# A fitted model's guesses for known or invented materials

We ran ML-r²SCAN on a stack with a mixed oxide of tin (75%) and beryllium (25%) between amorphous SiO2 and amorphous HfO2 (remark: a learned potential made the glass; this method failed a lab check; the HfO2 is largely crystalline) and found that its threshold voltage shift is 0.003 V.

When amorphous SiO2/HfO2 with an oxide layer of 75% Te and 25% Dy is calculated with ML-r²SCAN (remark: a learned potential made the glass; this method failed a lab check; the HfO2 is largely crystalline), the threshold voltage shift is -0.692 V.

When amorphous SiO2/HfO2 with an oxide layer of 75% Na and 25% In is calculated with ML-r²SCAN (remark: a learned potential made the glass; this method failed a lab check; the HfO2 is largely crystalline), the threshold voltage shift is -1.331 V.

When a stack with a mixed oxide of boron (50%) and phosphorus (50%) between amorphous SiO2 and amorphous HfO2 is calculated with ML-r²SCAN (remark: a learned potential made the glass; this method failed a lab check; the HfO2 is largely crystalline), the threshold voltage shift is -0.355 V.